Estimates from a network trained on simulations for materials that may not exist

We ran ML-r²SCAN+U+rVV10 on Ni3Sn4PWO19 in Cc and found that its ferromagnetic stabilization energy relative to the lowest competing magnetic order is -4 meV per magnetic atom. We ran ML-DFT-r2SCAN on Zn7Be8MnS16 in P1 and found that its ferromagnetic stabilization energy relative to the lowest competing magnetic order is -3 meV per magnetic atom. We ran ML-DFT-r2SCAN on K2MoO3 in Cmcm and found that its ferromagnetic stabilization energy relative to the lowest competing magnetic order is -32 meV per magnetic atom. We ran ML-DFT-PBEsol on Ni3Co5 in Cmmm and found that its ferromagnetic stabilization energy relative to the lowest competing magnetic order is 81 meV per magnetic atom. We ran ML-r²SCAN+U on NiSc3O5F in P2 and found that its ferromagnetic stabilization energy relative to the lowest competing magnetic order is -7 meV per magnetic atom. When Gd2VO5 in Cmcm is calculated with ML-r²SCAN+U, the ferromagnetic stabilization energy relative to the lowest competing magnetic order is -5 meV per magnetic atom. We ran ML-r²SCAN+U+rVV10 on Cs2ZnV8Si16O46 in P1 and found that its ferromagnetic stabilization energy relative to the lowest competing magnetic order is -4 meV per magnetic atom. We ran ML-DFT-r2SCAN on CaCeCo4Ge4 in P4/mmm and found that its ferromagnetic stabilization energy relative to the lowest competing magnetic order is -13 meV per magnetic atom. We ran ML-DFT-r2SCAN on TiNb12Al16Ni32Ge in P-43m and found that its ferromagnetic stabilization energy relative to the lowest competing magnetic order is 3 meV per magnetic atom. We ran ML-DFT-r2SCAN on Mn2NiAl in Pmmn and found that its ferromagnetic stabilization energy relative to the lowest competing magnetic order is -115 meV per magnetic atom. We ran ML-DFT-r2SCAN on Fe4Ag3Ir9 in Pn-3m and found that its ferromagnetic stabilization energy relative to the lowest competing magnetic order is -42 meV per magnetic atom. We ran ML-DFT-r2SCAN on Tb4Cr6CuNi3C4 in R3 (remark: 4f moments left out) and found that its ferromagnetic stabilization energy relative to the lowest competing magnetic order is -81 meV per magnetic atom.